Surrogate-model predictions for materials that may not exist

Within ML-r2SCAN, Hf$_3$MoC$_4$ (space group P6/mmm, No. 191) is found to have a bulk resistivity at room temperature of 54 uOhm cm. Within ML-r2SCAN, BeNb4In2Ni3Mo5 (space group P-6m2) is found to have a bulk resistivity at room temperature of 84 uOhm cm. Within ML-r2SCAN, Te$_2$Zn$_2$In (space group Cmmm, No. 65) is found to have a bulk resistivity at room temperature of 47 uOhm cm. Ti$_{15}$NbGa$_2$ (space group C2/c, No. 15) was studied in ML-PBEsol+SOC, where its bulk resistivity at room temperature equals 213 uOhm cm. Within ML-r2SCAN, BaPd$_5$Ag$_3$ (space group Cmcm, No. 63) is found to have a bulk resistivity at room temperature of 17.5 uOhm cm. Within ML-PBEsol+SOC, Nb2S (space group P-3m1) is found to have a bulk resistivity at room temperature of 39.6 uOhm cm. Ni$_3$InGa$_2$ (space group P6/mmm, No. 191) was studied in ML-r2SCAN, where its bulk resistivity at room temperature equals 8.3 uOhm cm. Mn$_4$FeAl$_5$ (space group P4/mmm, No. 123) was studied in ML-r2SCAN, where its bulk resistivity at room temperature equals 23.8 uOhm cm.